Formula	Symmetry	System	Method	Result
Fe3Rh2	No. 43	(100) face	ML-BEEF-vdW, on RPBE's structures	BEEF-vdW hydrogen adsorption energy E_ads -0.4 eV
Nd4Sb2Ge	No. 139	(112) face	ML-RPBE	nitrogen adsorption energy calculated with the RPBE functional -1.6 eV